Estimates, from a fitted model

# ML-estimated enthalpy of formation from the elements [eV/atom]; ML-estimated bulk modulus [GPa]; ML-estimated atomic volume Ω [Å³ per atom]; ML-estimated thermal expansion coefficient [10⁻⁶/K]; ML-estimated θ_D [K]
hexagonal Y₅Pt₃ (space group P6₃/mcm): -1.02, 90, 24, 13.3, 181
Cs₂RbErCl₆: -2.50, 18, 35, 31.9, 161
K₆Ba₂Ti₅O₁₅: -2.94, 69, 15.7, 13.2, 376
La2Rh (space group Fd-3m): -0.55, 47, 28, 12.5, 153
Nd₂Ge₂O₇: -2.90, 130, 13.3, 8.2, 435
Rb₂CuIn₂I₁₀: -0.85, 10, 43, 28.0, 102
Cs5MnPd4: -0.10, 17, 37, 30.5, 105
monoclinic S₂O₅ (space group P2₁/c): -1.15, 10, 15.7, 32.5, 224
HoAl₄NiPt₂Rh₂: -0.97, 170, 15.2, 10.8, 319
Li₄Fe₄SiO₁₀: -2.14, 130, 10.1, 11.0, 584
Ni₃S: -0.30, 150, 11.9, 13.0, 352
Ti₀.₉₇H₁.₅Ni₀.₀₃: -0.46, 130, 8.2, 12.4, 637
AlF₅: -2.60, 19, 12.4, 24.2, 389
Cs₂CrAg₂Pb₂O₇: -1.32, 31, 21, 21.5, 170
Cs₂RbTbCl₆: -2.48, 17, 36, 31.6, 156
LiInC₂N₄: -0.19, 67, 12.0, 15.0, 378
CuH₂: 0.13, 60, 7.4, 20.2, 412
Sc₄C₃: -0.73, 130, 13.7, 9.0, 583
Ir5Pd2: 0.03, 300, 14.2, 7.6, 389
PdSc₂: -0.69, 90, 20, 13.0, 284
RbAs3F18: -2.29, 11, 15.0, 30.3, 182
RbRh3F10: -1.98, 54, 13.2, 16.4, 302
ZrSmCl₇: -2.31, 17, 28, 24.1, 189
S₂O: -0.54, 8, 22, 26.9, 192